A fitted model's guesses for known or invented materials (not simulated directly):

Within ML-r²SCAN+rVV10, single-layer antimonene contacted by Cr (100) is found to have an unrelaxed work of separation W_sep of 4.06 J/m2.
Within ML-r²SCAN+rVV10, single-layer PtTe2 contacted by Au (100) is found to have an unrelaxed work of separation W_sep of 1.06 J/m2.
monolayer MoSSe (Se side down) on Pb(111) was studied in ML-r²SCAN+rVV10, where its unrelaxed work of separation W_sep equals 0.42 J/m2.
monolayer Sb2Te3 on IrTe2 was studied in ML-r²SCAN+rVV10, where its unrelaxed work of separation W_sep equals 0.34 J/m2.
Within ML-r²SCAN+rVV10, monolayer ZrSe3 on Mg(0001) is found to have an unrelaxed work of separation W_sep of 1.63 J/m2.
single-layer PtSe2 contacted by Al (100) was studied in ML-r²SCAN+rVV10, where its unrelaxed work of separation W_sep equals 0.62 J/m2.
single-layer PdSe2 contacted by Zn (10-10) was studied in ML-r²SCAN+rVV10, where its unrelaxed work of separation W_sep equals 0.54 J/m2.
Within ML-r²SCAN+rVV10, single-layer InSe contacted by Rh (110) is found to have an unrelaxed work of separation W_sep of 1.97 J/m2.
Within ML-r²SCAN+rVV10, single-layer MoTe2 contacted by IrTe2 is found to have an unrelaxed work of separation W_sep of 0.35 J/m2.
monolayer PdS2 on RhTe2 was studied in ML-r²SCAN+rVV10, where its unrelaxed work of separation W_sep equals 0.32 J/m2.
single-layer α-In2Se3 (tetrahedral In down) contacted by Al (110) was studied in ML-r²SCAN+rVV10, where its unrelaxed work of separation W_sep equals 0.71 J/m2.
single-layer Sb2Te3 contacted by CoSi2 (111) was studied in ML-r²SCAN+rVV10, where its unrelaxed work of separation W_sep equals 0.66 J/m2.
single-layer WSi2N4 contacted by Hf (0001) was studied in ML-r²SCAN+rVV10, where its unrelaxed work of separation W_sep equals 0.31 J/m2.
monolayer Sb2Te3 on Sn(100) was studied in ML-r²SCAN+rVV10, where its unrelaxed work of separation W_sep equals 0.44 J/m2.
Within ML-r²SCAN+rVV10, monolayer PdS2 on Tl(10-10) is found to have an unrelaxed work of separation W_sep of 0.47 J/m2.
Within ML-r²SCAN+rVV10, single-layer GaSe contacted by ZrN (100) is found to have an unrelaxed work of separation W_sep of 1.21 J/m2.